Estimates, from a fitted model

# ML-estimated maximum zone-centre phonon frequency [cm⁻¹]; ML-estimated atomic volume Ω [Å³/atom]
Ag3S4Ta 405 25.0
Cu3Te2Br2 211 24.3
NaS3 504 23.3
InLaGe 214 25.9
ZnBa2P2 287 28.9
Lu5Ge2C2 509 19.14
S2O5 1385 16.01
K2SClF5 659 18.50
InAs0.93Sb0.07 221 28.3
Cu3O [P-31m] 520 12.33
Au2YbGe2 226 19.64
Al2Zr3Ge3Te3Se12 372 25.8
Mg5H10As4O20 [C2/c] 2732 10.27
Tb5Ge3O13 826 14.09
CeCaF6 539 15.01
Ca2CrBi2H4I8O2 1439 28.2
SnGeMo3P6O28 1278 13.31
Pb0.368Cd0.032Sn0.4In0.2Te [Fm-3m] 51.7 32.3
H2Ga2O6 2484 9.04
SnCoO3 667 11.24
RuBi2 186 23.9
BiSbSe2O 427 23.2
W0.6Hf0.4C 694 11.00
orthorhombic Na2P3 [Fmmm] 483 22.0